## β-Al1.25In0.25Ga0.5O3/β-Al0.75In0.25GaO3 on β-Al0.5In0.5GaO3(010)
an ML model of a dielectric-dependent hybrid + spin-orbit coupling results
remark: this method failed a lab check
band offset CBM(β-Al0.75In0.25GaO3) − CBM(β-Al1.25In0.25Ga0.5O3): -0.21 eV